Formula; Space group; Case; Theory; Remark; Result
cubic Cd8OSe7; F-43m; -; ML-DFT-HSE06; -; heat of formation -0.70 eV per atom
interface of In0.25Al0.75As0.3125Sb0.6875 with Al0.0625Ga0.9375Sb on a (001) InAs0.625Sb0.375 substrate; -; -; ML-HSE06 with spin–orbit coupling; this method failed a lab check; valence band discontinuity ΔEv (positive if higher in In0.25Al0.75As0.3125Sb0.6875) -0.42 eV
RuGa–4H-SiC(000-1) interface; -; -; ML-r²SCAN with HSE06 band edges; this method failed a lab check; Ec − EF at the interface 1.77 eV
Ta-La-Si-O glass (cation ratio Ta:La:Si = 36:35:29); -; -; ML-DFT-r2SCAN; a learned potential made the glass; energy of formation -3.25 eV per atom
Ca-doped HfO2 glass (7 cation % Ca); -; -; ML-r²SCAN with HSE06's shift; "a learned potential made the glass; this method failed a lab check"; estimated Tauc-plot optical bandgap 5.51 eV
Ag; Fm-3m; dilute Ir solute; ML-DFT-r2SCAN; -; heat of solution with respect to the pure elemental solute 1.64 eV
monoclinic TlReO4; -; -; ML-PBE0; -; high-frequency relative permittivity 3.33
Ba5In2Ga2Cr4As2; R-3m; -; ML-r²SCAN+rVV10; -; G-modulus 20.5 GPa
orthorhombic KLi(NH2)2; Pnma; -; ML-r²SCAN+rVV10; -; average electron effective mass 0.48 m0
orthorhombic Nb3WIn; Cmcm; (001) face; ML-DFT-r2SCAN; -; electron work function 4.47 eV
Zn4PdPt3Si4; P1; -; ML-DFT-r2SCAN; -; G-modulus 39.9 GPa
monoclinic WPd2Pt3; P2/m; (010) face; ML-DFT-r2SCAN; -; electron work function 5.19 eV
PbUSn2S6; R3; (21-31) surface; ML-r²SCAN+rVV10; -; E_vac − E_VBM 5.22 eV
crystalline Mo3TaC4 on amorphous HfO2; -; -; ML-DFT-r2SCAN; a learned potential made the glass; unrelaxed work of separation 1.53 J m-2
Bi2Ge3Se6; R-3m; (0001) surface; ML-r²SCAN+rVV10; -; E_vac − E_VBM 5.51 eV
film of a-Mg0.7Hf0.3O1.3 on 4H-SiC; -; -; ML-r²SCAN with hybrid band edges; "a learned potential made the glass; this method failed a lab check"; conduction-band offset ΔEc (Mg0.7Hf0.3O1.3 relative to 4H-SiC) 0.35 eV
Mn in Rh at 750 K; -; -; ML-DFT-r2SCAN; -; Gibbs free energy of grain boundary segregation -0.13 eV
VSi2–GaN(10-10) interface; -; -; ML-r²SCAN with HSE06 band edges; this method failed a lab check; Ec − EF at the interface 0.66 eV
TiZr2O6; P-1; (101) surface; ML-r²SCAN+U+rVV10; -; E_surf 1.16 J m-2
Si30.5Sc3.2Ta1.8O52.9N11.6 glass; -; -; ML-DFT-HSE06; a learned potential made the glass; estimated gap with tail states 4.36 eV
amorphous SiO2/HfO2 gate stack with 75% Nb–25% Gd oxide dipole layer; -; -; ML-DFT-r2SCAN; "a learned potential made the glass; this method failed a lab check; the HfO2 is largely crystalline"; change in threshold voltage -0.186 V
tetragonal BaAg2GaSn; P4/nmm; (112) face; ML-DFT-r2SCAN; -; E_surf 0.65 J m-2
Rh(001)/BeAl2O4(101) stack; -; -; ML-r²SCAN+rVV10; this method failed a lab check; work of separation (WoS) 1.67 J m-2
D019 Ti3Al(10-10) on a rhombohedral ScAlCO(10-11) substrate; -; -; ML-r²SCAN+rVV10 with HSE06 band edges; this method failed a lab check; Ec − EF at the interface 0.40 eV
amorphous As50Ge8O42; -; -; ML-r²SCAN+rVV10; a learned potential made the glass; dens. 4.22 g/cm3
orthorhombic Nd2Ti3O8I2; Pbcn; -; ML-r²SCANh; -; high-frequency relative permittivity 4.76
hexagonal YGe2; P6_222; -; ML-DFT-HSE06; -; heat of formation -0.60 eV per atom
trigonal CuCrTiO4; P31m; -; ML-DFT-HSE06; -; heat of formation -2.29 eV per atom
amorphous Ga54S9In8Se21Te8; -; -; an ML model of a learned potential; -; dens. 4.80 g/cm3
LiBeAlO3; R3m; -; ML-DFT-r2SCAN; -; hole effective mass 2.27 m0
monoclinic Hf5TaN6; C2/m; (20-1) face; ML-DFT-r2SCAN; -; E_surf 1.96 J m-2
rhombohedral Ba3Nb2O8(01-12)/tetragonal TeO2(101) heterojunction; -; -; ML-r²SCAN+rVV10 with HSE06 band edges; -; valence band discontinuity ΔEv (positive if higher in Ba3Nb2O8) -0.50 eV